Surrogate-model predictions

1. AlN (P63mc), Cr migration by the interstitial mechanism, wurtzite, charge +2: ML-estimated r2SCAN migration barrier 2.39 eV
2. bixbyite Sc$_2$O$_3$, diffusion of interstitial B, charge state +1: ML-estimated r2SCAN migration barrier 1.68 eV
3. diamond-cubic Si, diffusion of Si-site Ba via Si vacancies, charge state 0: ML-HSE06 migration barrier 2.68 eV
4. LiTaO3 (R3c), Sn migration by the interstitial mechanism, rhombohedral, charge +4: surrogate r2SCAN migration barrier 3.21 eV
5. hexagonal La$_2$O$_3$, diffusion of O-site Cl via O vacancies, charge state +1: ML-predicted r2SCAN migration barrier 2.5 eV
6. InP (F-43m), S migration by the interstitial mechanism, zinc-blende, charge -2: ML-estimated r2SCAN migration barrier 1.15 eV
7. rock-salt ZrN, diffusion of Zr-site vanadium via Zr vacancies: surrogate r2SCAN migration barrier 3.6 eV
8. orthorhombic YF$_3$, diffusion of interstitial Cu, charge state +2: ML-r2SCAN migration barrier 1.56 eV